Estimated by a model fitted to DFT

ML-estimated hybrid DFT (HSE06) predicts that Fe on Hf's site next to Si on Hf's site in monoclinic HfO2 [P21/c] has a complex binding energy for (Fe_Hf–Si_Hf)••• formed from Fe_Hf• + Si_Hf• + h⁺ (isolated defects minus complex) of 0.13 eV. estimated hybrid DFT (HSE06) gives Li on Al's site next to interstitial Cr in wurtzite AlN [P63mc] (remark: shallow levels aren't counted) an acceptor ionization energy (0/1-) of 3.42 eV. surrogate hybrid DFT (HSE06) gives a substitutional calcium impurity at the carbon site next to a fluorine interstitial defect in 3C-SiC [F4̄3m, #216] a complex binding energy for Fermi level at the conduction band minimum (isolated defects minus complex) of 0.36 eV. ML-predicted hybrid DFT (HSE06) gives a substitutional magnesium impurity at the titanium site next to a substitutional sodium impurity at the titanium site in rutile (TiO₂) a complex binding energy for neutral defects (isolated defects minus complex) of 0.8 eV.